formula	space group	case	functional	remark	result
Dy3SbSi	Pm-3m	(110) surface	ML-r2SCAN	-	isotropic part of the surface stress tensor (positive for tension) 1.25 N/m
monoclinic ClI₂Sc	C2/m	-	ML-r²SCAN+rVV10 shifted to the HSE06 gap	-	long-wavelength Δn 0.122
rhombohedral IrS₄Se₃Y₈	R3̄m	-	ML-r²SCAN+rVV10	-	intensity reflection coefficient at 650 nm 39.4 %
Zn4P6N12Se	P1	-	ML-r2SCAN	-	33 component of the elastic stiffness tensor in Voigt notation 279 GPa
monoclinic Cl₃Sc	Cm	-	ML-r²SCAN+U+rVV10	-	zero-point energy (ZPE) 35.2 meV/atom
tetragonal HfNTi	P4/nmm	-	ML-r2SCAN	-	DOS at EF 0.61 per eV per atom
rhombohedral CsF₈Ni₂Sb	R3̄m	-	ML-r²SCAN+U	-	energy distance to the next-lowest conduction band with the same spin orientation 0.08 eV
monoclinic Fe₃O₆Y₂	C2/m	-	ML-r²SCAN+U	-	energy change from FM to the most stable non-FM ordering -32 meV per magnetic atom
monoclinic AgBaCl₃	C2/m	-	ML-r²SCAN + SOC	-	spin splitting of the conduction band 0.0 meV
Ge11H12AgBrN2	P-1	-	ML-r²SCAN + SOC	-	k-linear conduction-band spin-splitting coefficient 0.0000 eV Å
C19H12Cl2N2O4	P-1	-	ML-r²SCAN+rVV10 shifted to the HSE06 gap	-	α_dir(589 nm) 0.0 per μm
InSn4	C2/m	-	ML-r2SCAN	-	maximum Drude plasma frequency 8.69 eV
Na12BiTa3O16	R3m	neutral O vacancy	ML-r2SCAN	-	net magnetic moment of the vacancy supercell relative to the pristine supercell -0.002 μB
trigonal As₃CoMn₂	P3̄m1	-	ML-r2SCAN	-	interband contribution to ε2 at 0.5 eV 39.6
orthorhombic BrCF₃	Cmc2₁	-	ML-r²SCAN+rVV10	-	12 component of the elastic stiffness tensor in Voigt notation 5 GPa
In3Sb2O9	P-1	-	ML-r2SCAN	-	D_calc 6.86 g cm⁻³
monoclinic CeIn₁₅Nb₂Sn₄	P2/m	-	ML-r2SCAN	probably metallic, and in good metals electrons carry most of the heat	κ_min 0.438 W m⁻¹ K⁻¹
triclinic BaNi₄O₅	P1̄	-	ML-r²SCAN+U and HSE06	-	frequency of the strongest IR mode 437 cm-1
monoclinic AgBa₂Pd	P2₁/m	-	ML-r2SCAN	-	g(EF) 0.612 per eV per atom
monoclinic As₂NbRh₂Ta	Pm	-	ML-r2SCAN	-	33 component of the elastic stiffness tensor in Voigt notation 295 GPa
cubic PRhSn	P2₁3	-	ML-r2SCAN	-	intensity reflection coefficient at 550 nm 48.6 %
CuUO2(TeO3)2	C2/m	-	ML-r²SCAN + SOC	-	valence-band spin splitting Δv 0.00 meV
trigonal LaO₆RuSc	P312	-	ML-r2SCAN	-	Young modulus 123 GPa
Y₃GaO₆(110) (Cmc2₁)/LaFeO₃(100) (Pnma) interface	-	-	ML-r²SCAN+rVV10 with HSE06 band edges	-	barrier height for electrons going from LaFeO₃ to Y₃GaO₆ 1.28 eV
tetragonal AsCdK	P4/nmm	T = 300 K	ML-r²SCAN+rVV10	-	lattice thermal conductivity 2.13 W m⁻¹ K⁻¹
ZnMn2(PO4)2	P21/c	-	ML-r²SCAN+U shifted to the HSE06 gap	-	Δn(589 nm) 0.0159
tetragonal O₄V₃	I4₁/amd	-	ML-r²SCAN+U	-	frequency of the highest longitudinal optical (LO) mode at the Γ point 672 cm-1
MoTe₂(0001) (P6₃/mmc)/BiO₂(100) (C2/c) interface	-	-	ML-r²SCAN+rVV10 with HSE06 band edges	-	barrier height for electrons going from BiO₂ to MoTe₂ -0.03 eV
orthorhombic HfO₅Se	Pnma	-	ML-r2SCAN	-	volume 15.9 Å³ per atom
hexagonal As₂S₂Te	P6̄	-	ML-HSE06	-	estimated band gap with SOC 1.55 eV
orthorhombic Al₂BiLaO₆	Imm2	-	ML-r2SCAN	-	averaged LO-phonon energy ELO 61.1 meV
monoclinic BiNbO₄	C2/c	-	ML-r2SCAN	-	stabilisation energy of the hole polaron 174 meV